Values estimated by a neural network for known or invented materials (not calculations).

We ran ML-r2SCAN with HSE06's shift on a-Sn0.06In0.05Ge0.62Te0.27 (remark: a learned potential made the glass; this method failed a lab check) and found that its estimated optical band gap (Tauc) is 0.27 eV.